# Machine-learning estimates for real and hypothetical materials

We ran ML-DFT-r2SCAN on ZnGeSiO₅ (space group Pcca) and found that its optical dielectric constant is 3.10.